These calculated values have been blurred a little, so none is exact

Compound; Space group; Case; Theory; Remark; Result
rhombohedral lanthanum aluminum oxide; R3̄c; complex formed by a Ca-on-La substitution and the La vacancy; approximate HSE06; the host may rearrange around Ca_La–v_La(0); Eb for (Ca_La-V_La)⁰ formed from Ca_La⁰ + V_La⁰ (positive if bound) 1.23 eV
alpha-quartz silicon(IV) oxide; P3₂21; complex formed by a C-on-Si substitution and a C-on-Si substitution; approximate HSE06; C_Si–C_Si(0) may not be converged; Eb for neutral pair from neutral constituents (positive if bound) -0.56 eV
orthorhombic disilicon dinitride oxide (Si₂N₂O); Cmc2₁; complex formed by a F-on-O substitution and the Si vacancy; approximate HSE06; "F_O–v_Si(-3) may not be converged; the host may rearrange around v_Si(-2); v_Si can rearrange into a lower defect"; Eb for (F_O-V_Si)⁻³ formed from F_O⁻¹ + V_Si⁻² (positive if bound) 5.25 eV
monoclinic indium gallium zinc oxide (InGaZnO₄); P2/m; complex formed by a Hf-on-In substitution and a native O interstitial, chemically ordered alloy; approximate HSE06; -; Eb for neutral pair from neutral constituents (positive if bound) 1.23 eV
hexagonal lanthanum(III) oxide; -; complex formed by H at an interstitial site and a native O interstitial; approximate HSE06; -; Eb for (Hᵢ-Oᵢ)⁻¹ formed from Hᵢ⁺¹ + Oᵢ⁻² (positive if bound) 0.65 eV
cassiterite (tin(IV) oxide); -; complex formed by an Al-on-Sn substitution and a Ga-on-Sn substitution; approximate HSE06; "the host may rearrange around Al_Sn–Ga_Sn(+1); a lower state of Al_Sn–Ga_Sn(+1) may be missing"; Eb for EF at the VBM (positive if bound) 1.33 eV
hafnon (hafnium(IV) silicate); -; complex formed by the O vacancy and the Si vacancy; approximate HSE06; "v_O–v_Si can rearrange into a lower defect; v_Si(0) can rearrange into a lower defect; v_Si can rearrange into a lower defect"; Eb for neutral pair from neutral constituents (positive if bound) 6.27 eV
c-elemental silicon; -; complex formed by a substitutional B dopant and Fe at an interstitial site; approximate HSE06; -; Eb for (B_Si-Feᵢ)⁺¹ formed from B_Si⁻¹ + Feᵢ⁺¹ + h⁺ (positive if bound) 0.79 eV
4H-carborundum; P6₃mc; complex formed by a Sc-on-Si substitution and the C vacancy; approximate HSE06; -; Eb for EF at midgap (positive if bound) 3.13 eV
alpha-aluminium oxide; R3̄c; complex formed by a C-on-Al substitution and a Si-on-Al substitution; approximate HSE06; -; Eb for neutral pair from neutral constituents (positive if bound) 3.68 eV
HfZrO4; Pc; F on O's site next to Sc on Hf's site, an ordered alloy; approximate HSE06; -; Eb for neutral pair from neutral constituents (positive if bound) 4.81 eV
monoclinic hafnium dioxide; P2₁/c; complex formed by an Y-on-Hf substitution and a Zr-on-Hf substitution; approximate HSE06; -; Eb for (Y_Hf-Zr_Hf)⁰ formed from Y_Hf⁰ + Zr_Hf⁰ (positive if bound) -0.39 eV
cubic carbon (C); Fd3̄m; complex formed by a substitutional Be dopant and H at an interstitial site; approximate HSE06; -; Eb for neutral pair from neutral constituents (positive if bound) 4.06 eV
monoclinic ZrO2; P21/c; Al on Zr's site next to Al on Zr's site; approximate HSE06; -; Eb for (Al_Zr-Al_Zr)⁰ formed from Al_Zr⁰ + Al_Zr⁰ (positive if bound) 1.54 eV
cubic boron monoarsenide; -; complex formed by an As-on-B antisite and H at an interstitial site; approximate HSE06; -; Eb for neutral pair from neutral constituents (positive if bound) 1.51 eV
wurtzite gallium mononitride; P6₃mc; complex formed by a B-on-Ga substitution and H at an interstitial site; approximate HSE06; -; Eb for neutral pair from neutral constituents (positive if bound) 1.58 eV
2H-tungsten(IV) selenide; P6₃/mmc; complex formed by a P-on-Se substitution and H at an interstitial site; approximate HSE06; -; Eb for EF at midgap (positive if bound) 1.6 eV
zinc-blende gallium monoarsenide; F4̄3m; complex formed by a Be-on-Ga substitution and a Mg-on-Ga substitution; approximate HSE06; -; Eb for (Be_Ga-Mg_Ga)⁻² formed from Be_Ga⁻¹ + Mg_Ga⁻¹ (positive if bound) -0.08 eV
zinc-blende gallium monophosphide; -; complex formed by a S-on-P substitution and H at an interstitial site; approximate HSE06; -; Eb for (S_P-Hᵢ)⁰ formed from S_P⁺¹ + Hᵢ⁻¹ (positive if bound) 0.7 eV
wurtzite aluminium nitride; -; complex formed by a Mg-on-Al substitution and a S-on-N substitution; approximate HSE06; -; Eb for (Mg_Al-S_N)⁰ formed from Mg_Al⁻¹ + S_N⁺¹ (positive if bound) 0.45 eV
cubic yttrium(III) oxide; Ia3̄; complex formed by a Zr-on-Y substitution and a native O interstitial; approximate HSE06; -; Eb for (Zr_Y-Oᵢ)⁻² formed from Zr_Y⁰ + Oᵢ⁻² (positive if bound) 0.31 eV
zinc-blende SiGe; F-43m; As on Si's site next to As on Si's site, an ordered alloy; approximate HSE06; As_Si–As_Si can rearrange into a lower defect; Eb for (As_Si-As_Si)⁺¹ formed from As_Si⁺¹ + As_Si⁺¹ + e⁻ (positive if bound) 0.01 eV
alpha-tin(II) oxide; P4/nmm; complex formed by a N-on-O substitution and the O vacancy; approximate HSE06; -; Eb for (N_O-V_O)⁻¹ formed from N_O⁻¹ + V_O⁰ (positive if bound) -0.08 eV
ZrSiO4; I41/amd; vacancy of O next to a vacancy of Si; approximate HSE06; "v_O–v_Si(+2) can rearrange into a lower defect; the host may rearrange around v_O–v_Si(+2); v_O–v_Si can rearrange into a lower defect; v_Si(0) can rearrange into a lower defect; the host may rearrange around v_Si(0); v_Si can rearrange into a lower defect"; Eb for (V_O-V_Si)⁺² formed from V_O⁺² + V_Si⁰ (positive if bound) 3.09 eV
tungstenite (tungsten(IV) sulfide); P6₃/mmc; complex formed by a N-on-S substitution and the S vacancy; approximate HSE06; N_S–v_S(-2) has its parts in two layers; Eb for (N_S-V_S)⁻² formed from N_S⁻¹ + V_S⁻¹ (positive if bound) -0.48 eV
zinc-blende InP; F-43m; P on In's site next to P on In's site; approximate HSE06; -; Eb for (P_In-P_In)⁺² formed from P_In⁺¹ + P_In⁺¹ (positive if bound) 0.96 eV
wurtzite ZnO; P63mc; Cl on O's site next to F on O's site; approximate HSE06; -; Eb for (Cl_O-F_O)⁺² formed from Cl_O⁺¹ + F_O⁺¹ (positive if bound) -0.48 eV
beta-trisilicon tetranitride; P6₃/m; complex formed by a Hf-on-Si substitution and a P-on-Si substitution; approximate HSE06; "some electrons of Hf_Si–P_Si(-5) may be the host's own; Hf_Si–P_Si(-5) may not be converged; some electrons of Hf_Si(-2) may be the host's own; some electrons of P_Si(-3) may be the host's own"; Eb for EF at the CBM (positive if bound) 0.51 eV
anatase titanium(IV) oxide; -; complex formed by a Mg-on-Ti substitution and a Nb-on-Ti substitution; approximate HSE06; -; Eb for neutral pair from neutral constituents (positive if bound) 2.78 eV
diamond-cubic germanium; -; complex formed by a substitutional Si dopant and a single vacancy; approximate HSE06; -; Eb for (Si_Ge-V_Ge)⁰ formed from Si_Ge⁰ + V_Ge⁰ (positive if bound) -0.25 eV
MgO; Fm-3m; N on O's site next to Ti on Mg's site; approximate HSE06; -; Eb for (N_O-Ti_Mg)⁺¹ formed from N_O⁻¹ + Ti_Mg⁺² (positive if bound) 2.43 eV
bixbyite indium sesquioxide; -; complex formed by a F-on-O substitution and a Ga-on-In substitution; approximate HSE06; -; Eb for Fermi level at the host's own trapped hole's level (positive if bound) 0.16 eV